At the ML-r²SCAN level, Y on c-BN(001) shows an interface energy of 0.93 J/m². According to ML-r²SCAN, GaAs(100) covered by PdSi has an interface energy of 0.81 J/m². According to ML-r²SCAN, InAlP2(110) covered by ScCo has an interface energy of -0.39 J/m². At the ML-r²SCAN level, CdZnTe2(110) covered by Zr3Au shows an interface energy of 0.21 J/m². According to ML-r²SCAN, C49-TiSi2 on AlN(000-1) has an interface energy of 2.11 J/m². At the ML-r²SCAN level, InAlAs2(110) covered by Pd5B2 shows an interface energy of 0.43 J/m². According to ML-r²SCAN, InGaAs2(001) covered by NbIr has an interface energy of 0.96 J/m². At the ML-r²SCAN level, Si(110) covered by Hf5Si3, with Pt segregation shows an interface energy of 0.33 J/m². At the ML-r²SCAN level, RuAl on SiGe(001) shows an interface energy of 0.51 J/m². According to ML-r²SCAN, Ti on InAlAs2(110) has an interface energy of -0.73 J/m². According to ML-r²SCAN, InAlAs2(001) covered by MoNi4 has an interface energy of 0.74 J/m². According to ML-r²SCAN, Ga2AsSb(001) covered by Y3Au2 has an interface energy of -1.30 J/m².